Properties predicted by machine learning for real and hypothetical materials:

When Ga2BeGeP4 (No. 121) is calculated with ML-r²SCAN+rVV10, the predicted band gap is 1.28 eV.
When crystalline Zr3ScN4 in contact with a-HfO2, interfacial oxygen 7 nm⁻² is calculated with ML-DFT-r2SCAN (remark: a learned potential made the glass), the unrelaxed work of separation is 4.56 J/m².
When ScAs2MoO6 (No. 15) is calculated with ML-r²SCAN+U (remark: without LO-TO splitting), the top optical phonon is 818 cm-1.
We ran ML-DFT-r2SCAN on ZnLu2O4 (No. 148) and found that its mean lattice thermal conductivity with one isotope of each element at 300 K by the Boltzmann equation in r2SCAN is 5.6 W/(m K).
When single-layer GaSe/VS2 is calculated with ML-r²SCAN+rVV10 with HSE06 band edges (remark: this method failed a lab check), the electron barrier is 2.08 eV.
When the RbLuSe2(10-14) [R-3m]/AlAs(100) [F-43m] interface is calculated with ML-r²SCAN+rVV10 with HSE06 band edges, the valence offset (film less substrate) is -0.73 eV.
We ran ML-HSE06 on a learned potential's paths on O diffusion via vacancies in ThZnO3 (No. 148) (ion charge: -2, path: the easiest) and found that its migration barrier is 0.49 eV.
We ran ML-DFT-r2SCAN on CaCd3C4O12 (No. 84) and found that its mean electron mass is 0.64 m_e.
We ran ML-r²SCAN+rVV10 on C(111) (diamond structure) with a Cu3Au(111) overlayer (remark: this method failed a lab check) and found that its work of separation is 1.20 J/m².
We ran ML-r²SCAN with HSE06 band edges on Tl(Sc) in GaTl2Sc3Ge3S12 (No. 8) (remark: further charges may be stable) and found that its transition level above valence band (0/-1) is 1.11 eV.
We ran ML-r²SCAN with HSE06 band edges on Si(N) in Si3N4 (No. 227) (remark: further charges may be stable) and found that its transition level above valence band (+1/0) is 3.18 eV.
We ran ML-r²SCAN with HSE06 band edges on O(i) in ZnBe3O4 (No. 47) (remark: further charges may be stable) and found that its transition level above valence band (0/-1) is 3.02 eV.